Estimates, from a fitted model

# ML-estimated enthalpy of formation [eV/atom]
CuGe2Br10 is -0.66
Na2TlSn12Te17 is -0.35
Li13Ce is 0.00
AgSn (space group P63/mmc) is -0.01
CsBr0.37I0.63 is -1.92
NaSrN is -0.38
BaS2O5 is -2.03
EuBr3 is -2.03
MnH2 is -0.12
K0.24Na0.76Bi4Te6 is -0.32
DyAs2 is -1.07
Hg5Sn3 is -0.02
Ba7Si2Bi6S20 is -1.28
Rb2HgBr3I is -1.36
Cs2ReBr6 is -1.27
NbSe1.11S0.89 (space group P6_3/mmc, hexagonal) is -1.09